* orthorhombic Ag<sub>3</sub>Al<sub>14</sub>Y<sub>3</sub>Zn<sub>10</sub> (F222, orthorhombic): ML-r²SCAN absorptive part of the interband relative permittivity at 0.5 eV 84
* AgIn3P2Se2 (P-4m2): ML-r2SCAN+rVV10 66 component of the elastic stiffness tensor in Voigt notation 14 GPa